Estimates, from a fitted model

Columns: ML-estimated thermal conductivity λ [W/m·K]; ML-estimated coefficient of thermal expansion [10⁻⁶ K⁻¹]; ML-estimated highest Γ-point phonon frequency [cm⁻¹]; ML-estimated average atomic volume [Å³]; ML-estimated bulk modulus K [GPa]
Se0.4S0.6 | 1.84 33 410 26 10.7
Tl2CuGeSe3 | 0.412 17 270 26 26.8
Li3P10GeAg3 | 1.69 13 510 18.6 55
Ca3.9Sr0.1GdB3O10 (Cm, #8) | 2.12 7.3 1300 12.5 109
HgLiBr2 | 0.71 51 270 26 19.6
ordered CsW0.5Mo1.5O6 | 1.59 17 1000 16.7 47.2
Cd0.02Zn0.98Te | 8.2 8 190 28 49.8
Ce(InO2)3 | 4.26 10 630 13.6 159